Machine-learning estimates

## orthorhombic Si3B2IrPd2Rh [Cmmm], (021)-oriented surface
ML-DFT-r2SCAN results
E_surf: 1.2 J/m²

## tetragonal BaHfN2 [P4/nmm], K_{Ba} defect
an ML model of the study of a defect (r2SCAN, against HSE06's band edges) results
remark: further charges may be stable
ΔEf of the defect at midgap under optimal growth conditions for its formation: 1.0 eV

## Rh3Ni on amorphous ZrO2
ML-DFT-r2SCAN results
remark: a learned potential made the glass; this method failed a lab check
gate electrode EWF: 4.7 eV

## a-Ti0.8Hf0.14La0.06Ox
ML-r2SCAN+rVV10 results
remark: a learned potential made the glass
Young's modulus: 125 GPa